Rough figures, taken from calculations and perturbed at random

{"formula": "hexagonal La2O3", "case": "Y at a La site beside N substituting for O", "xc": "approximate HSE06", "binding energy (positive if they attract) (between neutral defects) [eV]": 0.43}
{"formula": "YOF", "sg": "R-3m", "case": "interstitial B with charge -1, rhombohedral", "xc": "approximate r2SCAN", "remark": "At the lowest form the closed shell isn't the lowest electronic state", "migration barrier (within the (0 0 1) plane) [eV]": 0.32}
{"formula": "GaN", "sg": "P63mc", "case": "diffusing Zn interstitials [+2], wurtzite", "xc": "approximate r2SCAN", "rate-limiting migration barrier (within the (0 0 1) plane) [eV]": 1.42}
{"formula": "monoclinic HfO2", "sg": "P21/c", "case": "first-neighbour pair formed by the Ba_Hf substitutional defect and the F_O substitutional defect", "xc": "approximate HSE06", "remark": "the host may rearrange around Ba_Hf–F_O(+2); a lower state of Ba_Hf–F_O(+2) may be missing; the host may rearrange around Ba_Hf(+1); a lower state of Ba_Hf(+1) may be missing", "binding energy (positive if they attract) (Ba_Hf(+1) + F_O(+1) → Ba_Hf–F_O(+2)) [eV]": 0.57}
{"formula": "Si", "sg": "Fd-3m", "case": "mobile interstitial Cr with charge +1, diamond-cubic, unpaired electrons: 5", "xc": "approximate r2SCAN", "activation energy for migration (in all three dimensions) [eV]": 0.57}
{"formula": "C", "case": "Ni_int, q = 0, diamond-cubic", "xc": "approximate r2SCAN", "migration barrier (in all three dimensions) [eV]": 0.59}
{"formula": "HfZrO4", "sg": "Pc", "case": "Al atom occupying a Hf site paired with C replacing an O atom, an ordered alloy", "xc": "approximate HSE06", "remark": "the host may rearrange around Al_Hf–C_O(+5); Al_Hf–C_O(+5) may not be converged", "E(+5/+3) − E_VBM [eV]": 2.84}
{"formula": "zinc-blende CdTe", "case": "interstitial H atom and one Ga atom in place of a host Cd atom side by side", "xc": "approximate HSE06", "binding energy of the 0 complex [eV]": 1.05}
{"formula": "alpha-Al2O3", "sg": "R-3c", "case": "Mg at an Al site beside substitutional Mg on the Al sublattice", "xc": "approximate HSE06", "neutral complex dissociation energy [eV]": 0.74}
{"formula": "ZrO2", "sg": "P21/c", "case": "Cl on O moving with a neighbouring V_O in charge state +1, monoclinic", "xc": "approximate HSE06", "remark": "At the highest saddle the closed shell isn't the lowest electronic state", "long-range migration barrier (within the (1 0 0) plane) [eV]": 1.99}
{"formula": "AlAs", "case": "substitutional Sn on the Al sublattice diffusing with a Al vacancy with charge -2, zinc-blende", "xc": "approximate r2SCAN", "energy barrier for diffusion (excluding formation) (in all three dimensions) [eV]": 2.01}
{"formula": "litharge-type SnO", "case": "Si interstitial [0]", "xc": "approximate HSE06", "remark": "In r2SCAN a form with the displaced host atom further from the guest, or the host further rearranged, lies up to 0.2 eV below the lowest compact form; In r2SCAN, at the lowest form, the triplet lies only +0.07 eV from the closed shell before it relaxes, and no path was calculated in it", "migration barrier (within the (0 0 1) plane) [eV]": 2.57}
{"formula": "anatase TiO2", "case": "Ti monovacancy paired with a vacant O site at nearest-neighbour distance", "xc": "approximate HSE06", "remark": "the host may rearrange around v_O–v_Ti(+2); a lower state of v_O–v_Ti(+2) may be missing; the host may rearrange around v_O–v_Ti(+1)", "transition level above valence band (+2/+1) [eV]": 0.54}
{"formula": "zinc-blende GaP", "case": "Si_Ga-Te_P complex", "xc": "approximate HSE06", "fixed-charge binding energy (q = 0) [eV]": 1.07}
{"formula": "beta-Ga2O3", "sg": "C2/m", "case": "single Ca atom replacing Ga and C at a site normally held by O side by side", "xc": "approximate HSE06", "remark": "the host may rearrange around C_O–Ca_Ga(+3); C_O–Ca_Ga(+3) may not be converged", "binding energy (positive if they attract) (Fermi level at mid-gap) [eV]": 1.33}
{"formula": "GeO2", "case": "Na_int [+1], rutile", "xc": "approximate r2SCAN", "energy barrier for diffusion (excluding formation) (along [0 0 1]) [eV]": 0.03}
{"formula": "germanium", "case": "Si on Ge's site next to Si on Ge's site", "xc": "approximate HSE06", "binding energy for E_F pinned at the conduction band's bottom [eV]": 0.2}
{"formula": "C-type Y2O3", "case": "complex of N at an O site and a H_i interstitial", "xc": "approximate HSE06", "remark": "the host may rearrange around N_O–H_i(+5); N_O–H_i(+5) may not be converged", "binding energy (Fermi level at the host's own trapped hole's level) [eV]": -0.95}
{"formula": "4H-SiC", "sg": "P63mc", "case": "1NN complex of one S atom in place of a host C atom with Si substituting for C", "xc": "approximate HSE06", "+1/0 transition level relative to the CBM (downward) [eV]": -0.36}
{"formula": "InGaZnO4", "sg": "P2/m", "case": "vacancy left by a missing In atom in the first coordination shell of W on the In sublattice, an ordered alloy", "xc": "approximate HSE06", "remark": "W_In(+3) may not be converged; the host may rearrange around v_In(0)", "pair binding energy for a Fermi level at the valence band's top [eV]": 1.08}
{"formula": "ZnTe", "sg": "F-43m", "case": "interstitial In in the +3 charge state, zinc-blende", "xc": "approximate r2SCAN", "remark": "In r2SCAN a form with the displaced host atom further from the guest, or the host further rearranged, lies up to 0.9 eV below the lowest compact form", "long-range migration barrier (in all three dimensions) [eV]": 0.65}
{"formula": "wurtzite ZnO", "case": "S interstitial with charge +2", "xc": "approximate r2SCAN", "hopping barrier for long-range diffusion (within the (0 0 1) plane) [eV]": 0.93}
{"formula": "BN", "sg": "F-43m", "case": "interstitial H with charge +1, zinc-blende", "xc": "approximate HSE06", "diffusion barrier (in all three dimensions) [eV]": 0.58}
{"formula": "β-Si3N4", "case": "extra H atom between lattice sites and Ti on the Si sublattice on neighbouring sites", "xc": "approximate HSE06", "(-1/-2) level measured from the valence band maximum [eV]": 4.79}